Approximate values from a learned model (not calculations)

ML-DFT-r2SCAN run on monoclinic BiScSe3 in #11 finished: longitudinal sound velocity = 3.13 km s⁻¹
ML-DFT-r2SCAN run on rhombohedral Ni2SeS in #160 finished: Debye temperature θD = 283 K
ML-DFT-r2SCAN run on orthorhombic TaW5Fe6 in #71 finished: bulk-to-shear modulus ratio = 2.38
ML-DFT-r2SCAN run on tetragonal CoRh5Ga4 in #123 finished: 13 component of the elastic stiffness tensor in Voigt notation = 167 GPa
ML-DFT-r2SCAN run on orthorhombic Ca2RhNiGa in #44 finished: Poisson coefficient = 0.309
ML-r²SCAN with HSE06 band edges run on CaZr2TeO8 in Cmmm, Hf on Zr's site, in the growth that favours it most (remark: further charges may be stable) finished: charge-state +2 formation energy (EF at the VB maximum) = -0.22 eV
ML-DFT-PBEsol run on cubic MgRh in #221 finished: mean atomic volume = 14.4 Å³/atom
ML-r²SCAN+rVV10 run on tetragonal Tb2AuSb4 in #115 finished: Im(ε) at 633 nm = 12.5
ML-DFT-r2SCAN run on monoclinic Pt15SiB16 in #8 finished: atomization energy per atom = 6.10 eV atom⁻¹
ML-DFT-r2SCAN run on tetragonal ZrRhAl5 in #123 finished: 13 component of the elastic stiffness tensor in Voigt notation = 72 GPa
ML-r²SCAN shifted to the HSE06 gap run on AlF3 in P21/m finished: real part of the complex refractive index at 589 nm = 1.352
ML-DFT-r2SCAN run on TiC2S6 in Fdd2 finished: estimated volume deformation potential of the band gap aV = 0.84 eV